Estimated by a model fitted to DFT

Q: What does ML-predicted r2SCAN+rVV10 give for Im-3m Ta(100) on P63mc CdSe(11-20) (remark: this method failed a lab check: work of separation)?
A: The work of separation is 2.31 J/m².

Task: estimate the ML-predicted r2SCAN+rVV10 result for a hexagonal Pr (0001)/trigonal SrMg₂Bi₂ (0001) junction (remark: this method failed a lab check: work of separation).
Answer: work of separation 1.45 J/m²

Q: What does ML-predicted r2SCAN+rVV10 give for a cubic Pd₃Sn (100)/matlockite-type BaHCl (001) junction (remark: this method failed a lab check: work of separation)?
A: The work of separation is 0.78 J/m².

Task: estimate the ML-predicted r2SCAN+rVV10 result for P63/mmc Zr3Al3C5(0001) on Pm-3m NdB6(111).
Answer: work of separation 2.16 J/m²

Q: What does ML-predicted r2SCAN+rVV10 give for a cubic La (111)/rutile-type CoF₂ (100) junction (remark: this method failed a lab check: work of separation)?
A: The work of separation is 2.98 J/m².

Q: What does ML-predicted r2SCAN+rVV10 give for a tetragonal NbAs (103)/tetragonal Ba₂HfS₄ (110) junction (remark: this method failed a lab check: work of separation)?
A: The work of separation is 0.75 J/m².

Task: estimate the ML-predicted r2SCAN+rVV10 result for a tetragonal Cu₂CdSiTe₄ (001)/cubic Si (100) junction.
Answer: work of separation 1.1 J/m²

Task: estimate the ML-predicted r2SCAN+rVV10 result for an orthorhombic KAuO₂ (010)/B1 MgO (100) junction.
Answer: work of separation 0.22 J/m²

Task: estimate the ML-predicted r2SCAN+rVV10 result for a rhombohedral PdCoO₂ (0001)/tetragonal Sr₄P₂O (101) junction (remark: this method failed a lab check: work of separation).
Answer: work of separation 2.61 J/m²

Q: What does ML-predicted r2SCAN+rVV10 give for a hexagonal Co (0001)/tetragonal TiSb₂ (110) junction?
A: The work of separation is 2.84 J/m².

Q: What does ML-predicted r2SCAN+rVV10 give for a film of Ni (001) on TaN-terminated Ta₂N (101̄1) (remark: this method has passed no lab check, and failed one on pairs that react)?
A: The work of separation is 3.57 J/m².

Q: What does ML-predicted r2SCAN+rVV10 give for an orthorhombic YSi (001)/zircon-type NbBO₄ (100) junction (remark: this method failed a lab check: work of separation)?
A: The work of separation is 2.19 J/m².

Task: estimate the ML-predicted r2SCAN+rVV10 result for Pm-3m ScRh3(110) on Fm-3m TiC(100).
Answer: work of separation 3.26 J/m²

Task: estimate the ML-predicted r2SCAN+rVV10 result for Pm-3m ZrIr3(111) on P3121 GeO2(10-10) (remark: this method failed a lab check: work of separation).
Answer: work of separation 3.45 J/m²

Task: estimate the ML-predicted r2SCAN+rVV10 result for an orthorhombic BaAg₂ (011)/D03 LaMg₃ (111) junction.
Answer: work of separation 1.44 J/m²

Task: estimate the ML-predicted r2SCAN+rVV10 result for a hexagonal Mg (101̄1)/SiO₂ (101) (I4̄2d) junction (remark: this method failed a lab check: work of separation).
Answer: work of separation 2.18 J/m²